Machine-learned estimates follow: all values approximate what the named method would give, and none is a calculation or measurement. Some random noise has been added.

The ML-predicted HSE06 result for the neutral-state binding energy of the Au-on-Ca substitution adjacent to Cu substituting for Ca in fluorite CaF2 is 1.4 eV.
Property: segregation energy (dopant energy at the best interface site minus that inside the semiconductor); system: the Hf2Cu/Si(110) interface with an interstitial F atom (remark: an idealized interface); ML-predicted r2SCAN value: about -2.1 eV.
The value we adopt for the ML-predicted HSE06 cluster binding energy (isolated neutral vacancy and dopants minus the neutral cluster) of a vacancy decorated with one Ge and two In on adjacent substitutional sites in Si (Fd-3m) is 4.0 eV.
The table lists the ML-predicted HSE06 cumulative binding energy for a complex of one vacancy and three Mg and one Ga on adjoining lattice sites in Si (Fd-3m) (remark: all defects neutral) as 6.3 eV.
Density functional theory with ML-predicted r2SCAN puts the segregation energy (negative when the best interface site is more stable than a site inside the semiconductor) for one Zr atom in an interstitial position at the buried interface of ZrVSi-covered Si(110) (remark: an idealized interface) at -2.2 eV.
The ML-predicted r2SCAN result for the energy of segregation (dopant at the optimal interface site minus dopant in the semiconductor) of ScPt on Si(111) with a single Sc interstitial at the interface (remark: an idealized interface) is -2.3 eV.
Checked the ML-predicted r2SCAN+rVV10 relaxed work of separation for the Tl(0001)-on-PtCoO2(11-20) (delafossite structure) interface carrying 0.75 ML of Cl (remark: this method has passed no lab check, and failed one on pairs that react) and got 0.8 J/m².
We report the ML-predicted r2SCAN+rVV10 relaxed separation energy per unit area for fluorite-type NiSi2(110) covered first with 11.0 atoms/nm² of N and then with TiN(001) (remark: this method has passed no lab check, and failed one on pairs that react) as 0.52 J/m2.
Applied to the nearest-neighbour configuration of a single Au interstitial and an extra F atom between lattice sites in wurtzite BeO, ML-predicted HSE06 gives the pair dissociation energy (energy needed to split the neutral pair into isolated neutral defects) as about 2.74 eV.
Method: ML-predicted r2SCAN; property: interface segregation energy (lowest-energy interface site minus semiconductor bulk site); structure: S on a host lattice site where Mg meets SiGe(001) (remark: an idealized interface); value: -4.85 eV.
ML-predicted r2SCAN work of separation for Sn(100) on Al-ended 211 MAX-type V2AlC(0001) with 5.2e14 S atoms per square centimetre between them (remark: not checked against measurements): 0.31 J/m2.
Note on the first-neighbour pair formed by Sb occupying one Ca site and Y occupying one Ca site in CaF2: binding energy (neutral pair relative to its separate neutral parts, positive if bound) with ML-predicted HSE06 is about 0.9 eV.
Next is a single Fe interstitial at the interface of Ti3Au on Si(001) (remark: an idealized interface), where ML-predicted r2SCAN puts the interface segregation energy (lowest-energy interface site minus semiconductor bulk site) at about -2.40 eV.
When a defect pair in zinc-blende GaSb with the Sc interstitial next to As at a site normally held by Ga is treated with ML-predicted HSE06, the neutral binding energy (referenced to the two isolated neutral defects, positive if pairing is favoured) is 0.84 eV.
What does ML-predicted HSE06 give for the neutral complex binding energy of the Re_Ge substitutional defect adjacent to a substitutional Ru atom in germanium? 0.99 eV.
Next is Ir(001) on LiF(110) (rock salt structure) with 3.0e14 atoms/cm² of Cl where the two meet (remark: this method failed a lab check: a work of adhesion's change between two substrates), where ML-predicted r2SCAN+rVV10 puts the relaxed work of separation (cost per unit area of detaching the film, with the impurity on the more favourable face) at about 0.34 J/m².
Here the pair binding energy (energy of the isolated neutral defects minus that of the neutral pair) for rutile GeO2 containing As substituting for O and a single B interstitial as nearest neighbours is given by ML-predicted HSE06 as 1.6 eV.
The ML-predicted HSE06 functional places the pair binding energy (energy of the isolated neutral defects minus that of the neutral pair) for Sb at a site normally held by Si adjacent to Fe on a host lattice site in silicon at 1.6 eV.
